ML-r2SCAN predicts that CaIr6Sb4 (P-6m2) has a plasma frequency of 2.96 eV.
ML-r2SCAN gives SrCdSn (P-62m) a plasma frequency of 1.11 eV.
ML-r2SCAN+rVV10, from the Fermi surface predicts that Ba2Zn3Bi4 (Cmce) has a mean plasma frequency of 3.07 eV.
ML-r2SCAN predicts that Y5RuZn4 (P4/mmm) has a plasma frequency of 3.85 eV.
ML-r2SCAN predicts that V5RuGe2 (P-4m2) has a plasma frequency of 3.00 eV.
ML-r2SCAN gives Ba9Zn8In3Ge6Au7 (F-43m) a plasma frequency of 1.84 eV.
ML-r2SCAN gives SrRhZnGe2 (I-4m2) a plasma frequency of 4.48 eV.
ML-r2SCAN+rVV10 predicts that La4Zn4Br5 (C2/m) has a plasma frequency of 1.74 eV.
ML-r2SCAN+rVV10 gives Mg5Bi2 (C2/c) a plasma frequency of 3.53 eV.
ML-r2SCAN gives SrNbMo2O5 (Immm) a plasma frequency of 2.91 eV.
ML-r2SCAN gives Ca9Co12Ag4Ge2Ru12 (P3m1) a plasma frequency of 2.49 eV.
ML-r2SCAN gives Ti4Pd2RhSn (R-3m) a plasma frequency of 2.92 eV.